Machine-learning estimates for materials that may not exist (not first-principles results)

Formula	Space group	Theory	Result
InC2	P4_2/mmc	ML-r2SCAN, quasi-harmonic to first order	mean linear thermal expansion coefficient at room temperature from r2SCAN 10 ppm/K
Zn4SeTe3	P-43m	ML-DFT (r2SCAN)	average linear thermal expansivity at room temperature 9 ppm/K
Mn2AsO5	C2/c	ML-r2SCAN, quasi-harmonic to first order	mean linear thermal expansion coefficient at room temperature from r2SCAN 7 ppm/K
Fe-langasite TaFe3Sr3Si2O14	-	ML-r2SCAN+U	average linear thermal expansivity at room temperature 6 ppm/K
Ga3Pt2	P-3m1	ML-DFT (r2SCAN)	average linear thermal expansivity at room temperature 13 ppm/K
Al3Ti2Mg2Ge4C2	Cm	ML-r2SCAN, quasi-harmonic to first order	mean linear thermal expansion coefficient at room temperature from r2SCAN 11 ppm/K
ZrCu3	Pmmn	ML-r2SCAN, quasi-harmonic to first order	mean linear thermal expansion coefficient at room temperature from r2SCAN 13 ppm/K
GaLa2	Pnma	ML-DFT (r2SCAN)	average linear thermal expansivity at room temperature 13 ppm/K
RhInTeO6	P-31c	ML-r2SCAN, quasi-harmonic to first order	mean linear thermal expansion coefficient at room temperature from r2SCAN 5 ppm/K
TiRh2	Fd-3m	ML-r2SCAN, quasi-harmonic to first order	mean linear thermal expansion coefficient at room temperature from r2SCAN 9 ppm/K
Ag2TlAsO4	I-42m	ML-DFT (r2SCAN)	average linear thermal expansivity at room temperature 15 ppm/K
Ba2FeGe2O7	P-421m	ML-r2SCAN+U	average linear thermal expansivity at room temperature 10 ppm/K
PtNi2Mg2	Immm	ML-r2SCAN, quasi-harmonic to first order	mean linear thermal expansion coefficient at room temperature from r2SCAN 13 ppm/K
Pt3Pd2Ni4	C2/m	ML-DFT (r2SCAN)	average linear thermal expansivity at room temperature 11 ppm/K
Ru5Zr4Y	R-3m	ML-r2SCAN, quasi-harmonic to first order	mean linear thermal expansion coefficient at room temperature from r2SCAN 7 ppm/K
MgHg3Se4	I-42m	ML-r2SCAN, quasi-harmonic to first order	mean linear thermal expansion coefficient at room temperature from r2SCAN 5 ppm/K
C8H15N3O2S	P-1	ML-r2SCAN, quasi-harmonic to first order	mean linear thermal expansion coefficient at room temperature from r2SCAN 24 ppm/K
ThBe4N4	I4/m	ML-DFT (r2SCAN)	average linear thermal expansivity at room temperature 8 ppm/K
WN2	Pmn2_1	ML-r2SCAN+rVV10	average linear thermal expansivity at room temperature 2 ppm/K
As3PPdPt3	P4/nmm	ML-DFT (r2SCAN)	average linear thermal expansivity at room temperature 8 ppm/K
AlZr4B10	I4/m	ML-r2SCAN, quasi-harmonic to first order	mean linear thermal expansion coefficient at room temperature from r2SCAN 6 ppm/K
Cu3YO4	Cmmm	ML-DFT (r2SCAN)	average linear thermal expansivity at room temperature 9 ppm/K
Ir3CeB	Cmce	ML-r2SCAN, quasi-harmonic to first order	mean linear thermal expansion coefficient at room temperature from r2SCAN 8 ppm/K
LaSiP	Cmcm	ML-r2SCAN+rVV10	average linear thermal expansivity at room temperature 10 ppm/K
B2O2S	P-3m1	ML-DFT (r2SCAN)	average linear thermal expansivity at room temperature 13 ppm/K
Mn	P6/mmm	ML-DFT (r2SCAN)	average linear thermal expansivity at room temperature 16 ppm/K
Ca4PtAg3	C2/m	ML-DFT (r2SCAN)	average linear thermal expansivity at room temperature 18 ppm/K
Fr3Sn6AtO13	Imm2	ML-DFT (r2SCAN)	average linear thermal expansivity at room temperature 7 ppm/K
CeCs3F6	Fm-3m	ML-r2SCAN, quasi-harmonic to first order	mean linear thermal expansion coefficient at room temperature from r2SCAN 24 ppm/K
GdHf4Al3Si8Au4	P-42m	ML-r2SCAN, quasi-harmonic to first order	mean linear thermal expansion coefficient at room temperature from r2SCAN 10 ppm/K
V2HfO7	C2/c	ML-r2SCAN, quasi-harmonic to first order	mean linear thermal expansion coefficient at room temperature from r2SCAN 2 ppm/K
RbPd4As2	Cmmm	ML-DFT (r2SCAN)	average linear thermal expansivity at room temperature 19 ppm/K